compound & space group & functional & remark & minimum lattice thermal conductivity [W/(m K)] \\
\hline
LaPdIn$_3$ & I$\bar{4}$m2 & ML-DFT (r2SCAN) & probably metallic, and in good metals electrons carry most of the heat & 0.471 \\
Sc$_4$Ti$_4$TeO$_{16}$ & P$\bar{1}$ & ML-DFT (r2SCAN) & - & 1.65 \\
Mn2Ga3Al3 & Pmmm & ML-DFT (r2SCAN) & probably metallic, and in good metals electrons carry most of the heat & 1.14 \\
Mg$_4$P$_6$N$_{12}$O & I$\bar{4}$3m & ML-DFT (r2SCAN) & - & 2.22 \\
Li$_2$Sc$_2$Zn$_3$ & Cmcm & ML-DFT (r2SCAN) & probably metallic, and in good metals electrons carry most of the heat & 0.85 \\
Zn$_5$TiN$_6$ & C2/m & ML-DFT (r2SCAN) & probably metallic, and in good metals electrons carry most of the heat & 1.54 \\
Ba$_2$Au$_2$BiGa & P$\bar{6}$m2 & ML-r²SCAN+rVV10 & probably metallic, and in good metals electrons carry most of the heat & 0.350 \\
Zr$_7$Si$_3$O$_{20}$ & P31m & ML-DFT (r2SCAN) & - & 1.65 \\
Sr2PO3N & Pnma & ML-DFT (r2SCAN) & - & 1.17 \\
Cs$_2$MgB$_4$N$_4$H$_{20}$ & I4$_1$/a & ML-DFT (r2SCAN) & - & 0.732 \\
FeMn2Zn3 & Pmma & ML-DFT (r2SCAN) & probably metallic, and in good metals electrons carry most of the heat & 0.99 \\
BiMoSbGe6 & P-31c & ML-DFT (r2SCAN) & probably metallic, and in good metals electrons carry most of the heat & 0.646 \\
Sr$_2$MgGa$_9$ & P4/mmm & ML-DFT (r2SCAN) & probably metallic, and in good metals electrons carry most of the heat & 0.596 \\
Lu$_2$Mo$_3$O$_{12}$ & C2/c & ML-DFT (r2SCAN) & - & 0.98 \\
HfGa$_4$Zn & Pmmm & ML-DFT (r2SCAN) & probably metallic, and in good metals electrons carry most of the heat & 0.723 \\
BiIO$_3$ & Pmmn & ML-DFT (r2SCAN) & - & 0.589 \\
Sc$_4$InZn$_5$ & P4/mmm & ML-DFT (r2SCAN) & probably metallic, and in good metals electrons carry most of the heat & 0.86 \\
Hf$_3$Sc$_2$B$_2$Ir$_2$ & Pmma & ML-DFT (r2SCAN) & probably metallic, and in good metals electrons carry most of the heat & 0.89 \\
TiCoBi & Cmcm & ML-DFT (r2SCAN) & probably metallic, and in good metals electrons carry most of the heat & 0.543 \\
ScNiZn$_{11}$ & C2/m & ML-DFT (r2SCAN) & probably metallic, and in good metals electrons carry most of the heat & 0.95 \\
Mg$_6$In$_2$Ga & P$\bar{6}$2m & ML-DFT (r2SCAN) & probably metallic, and in good metals electrons carry most of the heat & 0.654 \\
SrNiPtSn$_2$ & P2$_1$/m & ML-r²SCAN+rVV10 & probably metallic, and in good metals electrons carry most of the heat & 0.530 \\
Y$_2$MgPt$_4$Ge$_3$ & P$\bar{4}$m2 & ML-DFT (r2SCAN) & probably metallic, and in good metals electrons carry most of the heat & 0.551 \\
Pt2CoAl & I4/mmm & ML-DFT (r2SCAN) & probably metallic, and in good metals electrons carry most of the heat & 0.97 \\
Nb$_3$Cr$_2$Ru & P4/mmm & ML-DFT (r2SCAN) & probably metallic, and in good metals electrons carry most of the heat & 1.08 \\
CaPd$_4$Bi$_{12}$ & Im$\bar{3}$ & ML-r²SCAN+rVV10 & probably metallic, and in good metals electrons carry most of the heat & 0.331 \\
CaIrB$_3$ & I4mm & ML-DFT (r2SCAN) & probably metallic, and in good metals electrons carry most of the heat & 1.40 \\
Ti2Co2Ir2MgGa & P-6m2 & ML-DFT (r2SCAN) & probably metallic, and in good metals electrons carry most of the heat & 1.03 \\
YAgAl$_4$ & Pbam & ML-DFT (r2SCAN) & probably metallic, and in good metals electrons carry most of the heat & 0.97 \\
DyAg₂S₄ & Imm2 & ML-DFT (r2SCAN) & probably metallic, and in good metals electrons carry most of the heat & 0.584 \\
Sr2CuGe5Pd5Rh2 & P-4m2 & ML-DFT (r2SCAN) & probably metallic, and in good metals electrons carry most of the heat & 0.676 \\
Ra$_2$InNbO$_6$ & Fm$\bar{3}$m & ML-DFT (r2SCAN) & - & 1.12 \\